C₃OsRu₂ (Pnma) by ML-r2SCAN -> bulk modulus 364 GPa
carbon (P6₃/mmc), dilute solid solution of manganese by ML-r²SCAN+rVV10 -> heat of solution from its element 5.04 eV